Estimates for ideal, clean interfaces

| Compound | Functional | Remark | Result |
|---|---|---|---|
| Pbcn Mo2C(010) on Fm-3m AcH2(110) | surrogate r²SCAN+rVV10 | - | work of separation per unit area 2 J m⁻² |
| Pm-3n Mo3Si(110) on P-43m Cu3NbSe4(110) | surrogate r²SCAN+rVV10 | this method failed a lab check: work of separation | work of separation per unit area 2.7 J m⁻² |
| Cmcm ZrSi(001) on Pnma Ca2Si(011) | surrogate r²SCAN+rVV10 | this method failed a lab check: work of separation | work of separation per unit area 1.5 J m⁻² |
| cubic HfRu(100) grown on cubic BaMoO3(100) | surrogate r²SCAN+rVV10 | - | work of separation per unit area 3.4 J m⁻² |
| R-3m NaHoS2(10-11) on Fm-3m Mg2Ge(111) | surrogate r²SCAN+rVV10 | - | work of separation per unit area 0.7 J m⁻² |
| cubic Ir3Ge7(100) grown on rhombohedral Ni3Se2(10-11) | surrogate r²SCAN+rVV10 | - | work of separation per unit area 1.7 J m⁻² |
| Pb(111) on LiCl(001) (rock salt structure) | surrogate r²SCAN+rVV10 | this method failed a lab check: a work of adhesion's change between two substrates | interface separation energy 0.3 J m⁻² |
| cubic NdSe(100) grown on orthorhombic Y3Ge5(001) | surrogate r²SCAN+rVV10 | - | work of separation per unit area 1.4 J m⁻² |
| Cu(001)–RuB2(210) interface | surrogate r²SCAN+rVV10 | this method has passed no lab check, and failed one on pairs that react | interface separation energy 3.2 J m⁻² |
| orthorhombic Cu3Ge(001) grown on cubic Al(100) | surrogate r²SCAN+rVV10 | - | work of separation per unit area 2.3 J m⁻² |
| cubic HfMo2(110) grown on tetragonal WSi2(001) | surrogate r²SCAN+rVV10 | - | work of separation per unit area 4.6 J m⁻² |
| cubic AuZn(110) grown on tetragonal WB(001) | surrogate r²SCAN+rVV10 | - | work of separation per unit area 2.5 J m⁻² |
| hexagonal Ti3Al(10-10) grown on cubic Li2O(111) | surrogate r²SCAN+rVV10 | this method failed a lab check: work of separation | work of separation per unit area 1.2 J m⁻² |
| Fm-3m Ca(111) on F-43m LiZnN(100) | surrogate r²SCAN+rVV10 | this method failed a lab check: work of separation | work of separation per unit area 1.5 J m⁻² |
| I-42d CuInSe2(101) on F-43m TiPtGe(110) | surrogate r²SCAN+rVV10 | - | work of separation per unit area 1.8 J m⁻² |
| hexagonal Ta2AlC(0001) grown on tetragonal Hf3Ge(100) | surrogate r²SCAN+rVV10 | - | work of separation per unit area 4.3 J m⁻² |